The (010) surface of LiCrP2O7 (P21) (from the bulk band edges) was studied in ML-r²SCAN+U, where its VBM depth below vacuum equals 7.71 eV.